Estimates for ideal, clean interfaces

We ran surrogate r²SCAN+rVV10 on P4132 Ta3Al2C(100) on Cmmm CdUO4(010) (remark: this method failed a lab check: work of separation) and found that its work of separation per unit area is 2.7 J/m^2. When tetragonal MgH₂(110)/rhombohedral RbLaS₂(0001) is calculated with surrogate r²SCAN+rVV10, the work of separation per unit area is 0.2 J/m^2. When R-3c LaAlO3(10-14) on Cc Cu2SnS3(010) is calculated with surrogate r²SCAN+rVV10, the work of separation per unit area is 1.2 J/m^2. When Pmmn Cu3Ge(001) on Cc Ga2Se3(010) is calculated with surrogate r²SCAN+rVV10 (remark: this method failed a lab check: work of separation), the work of separation per unit area is 0.9 J/m^2. We ran surrogate r²SCAN+rVV10 on orthorhombic PtSi(100)/cubic LaH₂(111) and found that its work of separation per unit area is 2.5 J/m^2. When orthorhombic KNbO₃(010)/hexagonal PbI₂(0001) [4H polytype] is calculated with surrogate r²SCAN+rVV10, the work of separation per unit area is 0.3 J/m^2. When orthorhombic PdSi(011)/orthorhombic ScSi(001) is calculated with surrogate r²SCAN+rVV10, the work of separation per unit area is 2.2 J/m^2. We ran surrogate r²SCAN+rVV10 on bcc Ta(100)/tetragonal AgTaF₆(001) (remark: this method failed a lab check: work of separation) and found that its work of separation per unit area is 1.7 J/m^2. When orthorhombic ScSi(010)/cubic YMg(110) is calculated with surrogate r²SCAN+rVV10, the work of separation per unit area is 1.8 J/m^2. When Fm-3m ThN(111) on R-3c Ga2O3(0001) is calculated with surrogate r²SCAN+rVV10 (remark: this method failed a lab check: work of separation), the work of separation per unit area is 2.9 J/m^2. We ran surrogate r²SCAN+rVV10 on Ce(001) on CaWO4(001) (scheelite structure) (remark: this method failed a lab check: a work of adhesion's change between two substrates) and found that its interface separation energy is 1.4 J/m^2. We ran surrogate r²SCAN+rVV10 on fcc Au(111)/rhombohedral NiBr₂(0001) (remark: this method failed a lab check: work of separation) and found that its work of separation per unit area is 0.5 J/m^2. When cubic KCl(100)/hexagonal BaNiO₃(11-20) is calculated with surrogate r²SCAN+rVV10, the work of separation per unit area is 0.6 J/m^2. When P63/mmc TaS2(0001) on Pnma PtSi(011) is calculated with surrogate r²SCAN+rVV10, the work of separation per unit area is 1.3 J/m^2. We ran surrogate r²SCAN+rVV10 on orthorhombic Ag₃Sn(001)/cubic YPo(100) and found that its work of separation per unit area is 1.2 J/m^2. We ran surrogate r²SCAN+rVV10 on Pm-3n Mo3Si(100) on P-4m2 Si3Ge(110) [diamond structure (100)] (remark: this method failed a lab check: work of separation) and found that its work of separation per unit area is 3.9 J/m^2. When monoclinic ZrTe₃(001)/orthorhombic CsCuO(010) is calculated with surrogate r²SCAN+rVV10 (remark: this method failed a lab check: work of separation), the work of separation per unit area is 0.4 J/m^2. We ran surrogate r²SCAN+rVV10 on Pm-3m TmTl(110) on F-43m SiC(110) (remark: this method failed a lab check: work of separation) and found that its work of separation per unit area is 2.7 J/m^2. When trigonal Ti₂O(0001)/rhombohedral RbPrSe₂(10-11) is calculated with surrogate r²SCAN+rVV10 (remark: this method failed a lab check: work of separation), the work of separation per unit area is 1.3 J/m^2. When cubic TiW(100) [bcc (100)]/spinel ZnAl₂S₄(100) is calculated with surrogate r²SCAN+rVV10 (remark: this method failed a lab check: work of separation), the work of separation per unit area is 2.8 J/m^2. We ran surrogate r²SCAN+rVV10 on marcasite-type NiSb₂(101)/L12 HfIr₃(100) and found that its work of separation per unit area is 3.3 J/m^2. We ran surrogate r²SCAN+rVV10 on P2/c YTaO4(001) on F-43m SiGe(110) and found that its work of separation per unit area is 1.1 J/m^2. When the Au(001)/β-silicon nitride-structured Si₃N₄(0001) interface is calculated with surrogate r²SCAN+rVV10 (remark: this method failed its lab check), the interface separation energy is 1.1 J/m^2. We ran surrogate r²SCAN+rVV10 on tetragonal MgSiAs₂(100)/orthorhombic SnS(100) and found that its work of separation per unit area is 0.5 J/m^2.